- Ca5GeO4(PO4)2 [P212121]: ML-r2SCAN meta-GGA electron mass (along c) 0.5 m_e
- Ra3LaRu2O9 [C2/m]: ML-r2SCAN meta-GGA electron mass (along c) 4 m_e
- RbPr(CO3)2 [C2/c]: ML-r2SCAN meta-GGA electron mass (along c) 1.6 m_e
- LiK2V3F12 [R-3m]: ML-r2SCAN+U electron mass (along c) 23 m_e
- BaCuGePbF11 [Cm]: ML-r2SCAN meta-GGA electron mass (along c) 6 m_e
- RbCdRhF6 [Imma]: ML-r2SCAN meta-GGA electron mass (along c) 8 m_e
- RaBa2(PO4)2 [R-3m]: ML-r2SCAN meta-GGA electron mass (along c) 1.3 m_e
- Sr2MgSbN [Cmc21]: ML-r2SCAN+rVV10 electron mass (along c) 0.4 m_e
- Sc2O2IBr [R3]: ML-r2SCAN+rVV10 electron mass (along c) 5 m_e
- LiAg2RuCl6 [P-3m1]: ML-r2SCAN+rVV10 electron mass (along c) 11 m_e
- Rb3CeNb2O8 [R3]: ML-r2SCAN+U electron mass (along c) 1.9 m_e
- sodium tetrafluoroscandate (NaScF4) [I41/a]: ML-r2SCAN meta-GGA electron mass (along c) 22 m_e
- Hg3Se2F2 [P21]: ML-r2SCAN meta-GGA electron mass (along c) 0.4 m_e
- Ba2SrCr2O6 [R-3]: ML-r2SCAN meta-GGA electron mass (along c) 3 m_e
- SbBiS4 [C2221]: ML-r2SCAN+rVV10 electron mass (along c) 0.6 m_e
- MgZnCdSe3 [Imm2]: ML-r2SCAN+rVV10 electron mass (along c) 0.17 m_e